Predictions of a model fitted to DFT for materials that may not exist:

1. Cl6Li2Te [P-31m]: ML-r2SCAN+rVV10 shifted to the HSE06 gap Abbe number 10.3
2. CsLa6O40Ta11W [P-1]: ML-r2SCAN shifted to the HSE06 gap Abbe number 31.6
3. Ge8H14MgN4O8 [P2_1/c]: ML-r2SCAN+rVV10 shifted to the HSE06 gap Abbe number 26.0
4. AsBi3O6S4Sr3 [R3]: ML-r2SCAN shifted to the HSE06 gap Abbe number 10.0
5. C10F8N2 [P2_1/c]: ML-r2SCAN+rVV10 shifted to the HSE06 gap Abbe number 13.0
6. Ba5Al6Ga4F40 [I4/mmm]: ML-r2SCAN shifted to the HSE06 gap Abbe number 113
7. Ba12F30PbSr2 [C2]: ML-r2SCAN shifted to the HSE06 gap + spin-orbit coupling Abbe number 66
8. Br4CdV [C2/m]: ML-r2SCAN+U+rVV10 shifted to the HSE06 gap Abbe number 26.4
9. Ge2O6Pu [C2/m]: ML-r2SCAN shifted to the HSE06 gap Abbe number 29.3
10. As3LaMn3Na3O15 [P6_3/m]: ML-r2SCAN+U shifted to the HSE06 gap Abbe number 21.5
11. AsH2O10PZn4 [P2_1/c]: ML-r2SCAN shifted to the HSE06 gap Abbe number 55.1
12. MgCuP4O12 [C2/c]: ML-r2SCAN+U shifted to the HSE06 gap Abbe number 68
13. C12H21F2NO3S [P2_1]: ML-r2SCAN+rVV10 shifted to the HSE06 gap Abbe number 53.6
14. CsNbO8P2 [C2/m]: ML-r2SCAN shifted to the HSE06 gap Abbe number 25.7
15. LuO8PrV2 [I-4m2]: ML-r2SCAN shifted to the HSE06 gap + spin-orbit coupling Abbe number 26.7
16. CaGa2HfO6 [C2/c]: ML-r2SCAN shifted to the HSE06 gap Abbe number 44.7